Properties predicted by machine learning

[ML-HSE06] C30H32N2 (P-1): predicted bandgap = 3.19 eV
[ML-HSE06] ZrGaSb6 (Pn-3): predicted bandgap = 0.00 eV
[ML-HSE06] IrAs2O7 (P-1): predicted bandgap = 1.59 eV
[ML-HSE06] Fr2YInCl6 (Fm-3m): predicted bandgap = 4.16 eV
[ML-evGW0] MnHAsO3 (P-31m): predicted bandgap = 5.14 eV
[ML-HSE06] UHRu2I7Br (P63/m): predicted bandgap = 1.63 eV
[ML-GW (G0W0 from r2SCAN)] NaLi2AcAs2 (P-3m1): predicted bandgap = 1.69 eV
[ML-HSE06] caesium tetramolybdate (Cs2Mo4O13) (P-1): predicted bandgap = 4.43 eV